ML-r²SCAN predicts that TiZrLuLaP₂C₂ [Imm2] has a plasma frequency ωp of 1.7 eV.
ML-r²SCAN+rVV10 gives Sc5Ge2Po2 [Cmce] a plasma frequency ωp of 1.6 eV.
ML-r²SCAN gives HfNi5 [P6/mmm] a plasma frequency ωp of 4.2 eV.
ML-r²SCAN predicts that AgPdLa₂ [Fm-3m] has a plasma frequency ωp of 4.9 eV.
ML-r²SCAN+rVV10, from the Fermi surface predicts that ZnLa₂Te₃ [Amm2] has a mean plasma frequency of 1.8 eV.
ML-r²SCAN gives Ni₇FeLa₈Ca₄₀ [P4/mmm] a plasma frequency ωp of 1.5 eV.
ML-r²SCAN gives Sn₂NbLa [I4/mmm] a plasma frequency ωp of 3.2 eV.
ML-r²SCAN gives Al₅AgNiZr [I4mm] a plasma frequency ωp of 4.1 eV.
ML-r²SCAN predicts that Sn₄Zn₃PdCa₂ [P-4m2] has a plasma frequency ωp of 4.9 eV.
ML-r²SCAN gives HgAlVTi [P-3m1] a plasma frequency ωp of 2.8 eV.
ML-r²SCAN+rVV10 predicts that Y₉La₁₉Ba₉Se₄₀ [P-1] has a plasma frequency ωp of 2.6 eV.
ML-r²SCAN predicts that ScMg2In [Cmcm] has a plasma frequency ωp of 3.5 eV.
ML-r²SCAN predicts that Hf₆Ta₇ [R-3m] has a plasma frequency ωp of 2.5 eV.
ML-r²SCAN gives PtFe₃Al₃Mn [P-62m] a plasma frequency ωp of 4.1 eV.
ML-r²SCAN predicts that Ni₂GaMn₂TiLa₂Ge₂ [P4/nmm] has a plasma frequency ωp of 1.8 eV.
ML-r²SCAN gives GaBiSbO₆ [P-31c] a plasma frequency ωp of 2.6 eV.